A fitted model's guesses for possibly hypothetical materials

When the dilute limit of Ti doping in tin in Fd-3m, cubic is calculated with ML-DFT (r2SCAN), the impurity solution energy relative to its pure element is 1.63 eV.
When the dilute limit of Ga doping in zirconium in P63/mmc, hexagonal is calculated with ML-DFT (r2SCAN), the impurity solution energy relative to its pure element is -0.88 eV.
When the dilute limit of Au doping in scandium in P6/mmm, hexagonal is calculated with ML-DFT (r2SCAN), the impurity solution energy relative to its pure element is -1.40 eV.
We ran ML-DFT (r2SCAN) on the dilute limit of Hf doping in gold in P63/mmc, hexagonal and found that its impurity solution energy relative to its pure element is -1.64 eV.
We ran ML-DFT (r2SCAN) on the dilute limit of Sn doping in nickel in Fm-3m, cubic and found that its impurity solution energy relative to its pure element is 0.05 eV.
When the dilute limit of Cu doping in bcc sodium is calculated with ML-DFT (r2SCAN), the impurity solution energy relative to its pure element is 0.84 eV.
We ran ML-DFT (r2SCAN) on the dilute limit of Ru doping in rhodium in Fm-3m, cubic and found that its impurity solution energy relative to its pure element is 0.11 eV.
When the dilute limit of Ga doping in fcc silver is calculated with ML-DFT (r2SCAN), the impurity solution energy relative to its pure element is -0.03 eV.
When the dilute limit of Rh doping in aluminum in Fm-3m, cubic is calculated with ML-DFT (r2SCAN), the impurity solution energy relative to its pure element is -2.19 eV.
We ran ML-DFT (r2SCAN) on the dilute limit of Se doping in niobium in P63/mmc, hexagonal and found that its impurity solution energy relative to its pure element is -0.76 eV.
We ran ML-DFT (r2SCAN) on the dilute limit of Pd doping in fcc copper and found that its impurity solution energy relative to its pure element is -0.33 eV.